Estimates, from a fitted model

Meanwhile, the ML-estimated shear modulus μ of AlFeF6 is 46.5 GPa.
Take the ML-estimated shear modulus G of Ho0.95Dy0.05 to be 26.9 gigapascals.
NaFe0.82Co0.18As sample notes — ML-estimated Hill shear modulus should be 28 GPa.
Ti3Al0.44In0.66C1.8? ML-estimated shear modulus is 101 GPa.
Exercise 4. Use the fact that the ML-estimated shear modulus of Ba3Bi2SeS9 is 25 gigapascals.
ML-estimated shear modulus of La1.14Bi0.06Sr2.7IrO7.35 (R-3m) at 300 K: 69 gigapascals